| Formula | Space group | Theory | Result |
|---|---|---|---|
| CaLa₂Cu₂O₇ | I4/mmm | ML-r2SCAN shifted to the HSE06 gap | ordinary-ray index of refraction at a wavelength of 589 nm 3.99 |
| CaBe₂S₃ | Cc | ML-DFT-r2SCAN | energy-harvesting figure of merit FOM_max 2.03 GPa |
| GaSb/In0.5Al0.1875Ga0.3125P on GaAs(001) | - | ML-HSE06 with spin–orbit coupling | predicted band gap of the second layer 2.14 eV |
| Pd3Pb2Te | Cmcm | ML-DFT-r2SCAN | interband imaginary permittivity ε″ at 1.25 eV 33.9 |